crystal	theory	remark	result
amorphous Bi$_{0.7}$Ge$_{0.17}$Al$_{0.13}$O$_{1.585}$	ML-r²SCAN	a learned potential made the glass	zero-frequency dielectric constant 21.1
amorphous Si66Cu20P14 oxide	ML-r2SCAN+rVV10	a learned potential made the glass	mass density 2.62 g/cm³